Approximate values from a learned model for known or invented materials (not first-principles results)

[ML-r²SCAN+rVV10] rock-salt LiF (100) deposited on cubic PbSe (111): interface dipole = -0.37 eV
[ML-r²SCAN+U] Cl4Gd3O4U (Pmm2, no. 25), (101)-oriented surface: tensile surface stress averaged over directions = 0.98 N/m
[ML-r2SCAN] VPt9Zn2 (P4/mmm): density = 18.4 g/cm³
[ML-r2SCAN] BaGe3O5Se2Zn2 (P1, no. 1): vibrational free energy (50 K) = 48.4 meV/atom
[ML-r2SCAN] manganese monogermanide (P213, no. 198): highest phonon frequency = 267 cm-1
[ML-r2SCAN] Ag2CoZn4 (Cmmm, no. 65): interband ε2 (0.75 eV) = 52
[ML-r2SCAN] GaNi2Pt2 (Cmmm, no. 65): interband ε2 (3 eV) = 12.1
[ML-r2SCAN] Ag8Ga4Sn6Ti7Zn2 (P-3, no. 147): permittivity at 633 nm (ε1) = 2.9
[ML-r²SCAN+rVV10] LaInO3 (100) with an Au (111) overlayer: spacing = 2.19 Å
[ML-r²SCAN shifted to the HSE06 gap] CdS4Se (P6422, no. 181): birefringence at long wavelengths = 0.252
[ML-r2SCAN] C2SnTa4 (R-3m, no. 166): daylight through a 10 nm film = 23.5 %
[ML-r2SCAN] B8Cs3O48Rb9Ta12 (Cmc21, no. 36): largest longitudinal d = 4.4 pC/N